Machine-learning estimates for real and hypothetical materials:

When Y2Ir2Si3 (space group Cmcm) is calculated with ML-r2SCAN, the permittivity at 633 nm (ε1) is 5.5.

When NiPdSc (space group I4mm, No. 107) is calculated with ML-r2SCAN, the permittivity at 633 nm (ε1) is 2.8.

We ran ML-r2SCAN on MgTaNi4 (space group F-43m) and found that its permittivity at 633 nm (ε1) is -4.1.

When NiCo (space group R3̄m, No. 166) is calculated with ML-r2SCAN, the permittivity at 633 nm (ε1) is -12.4.

When TiAgPt₂Sc₂ (space group Ibam, No. 72) is calculated with ML-r2SCAN, the permittivity at 633 nm (ε1) is -0.9.

When Mg5ZnAu8 (space group I-4) is calculated with ML-r2SCAN, the permittivity at 633 nm (ε1) is -23.3.

We ran ML-r2SCAN on CoZrCSe (space group P6̄m2, No. 187) and found that its permittivity at 633 nm (ε1) is 5.5.

We ran ML-r2SCAN on Y₆Ge₂O₃N (space group C2/m, No. 12) and found that its permittivity at 633 nm (ε1) is 4.3.

We ran ML-r2SCAN on SeGa2Sb (space group Cmcm) and found that its permittivity at 633 nm (ε1) is 9.7.

When Nb₂OS (space group P4/nmm, No. 129) is calculated with ML-r2SCAN, the permittivity at 633 nm (ε1) is 2.7.

When Ga₃Rh₃Nb (space group R3̄m, No. 166) is calculated with ML-r2SCAN, the permittivity at 633 nm (ε1) is 4.5.

We ran ML-r2SCAN on W₂Al₃Mn₄Sc₃ (space group P4/mmm, No. 123) and found that its permittivity at 633 nm (ε1) is 0.7.

When LaMg6Zn2 (space group P4/mmm) is calculated with ML-r2SCAN, the permittivity at 633 nm (ε1) is -20.5.

We ran ML-r2SCAN on NaPd₂Ti (space group R3̄m, No. 166) and found that its permittivity at 633 nm (ε1) is 1.8.

When Mn2AlCrSi6C4 (space group P4/mmm) is calculated with ML-r2SCAN, the permittivity at 633 nm (ε1) is 15.3.

We ran ML-r2SCAN on ZnCo4Cr (space group F-43m) and found that its permittivity at 633 nm (ε1) is -6.6.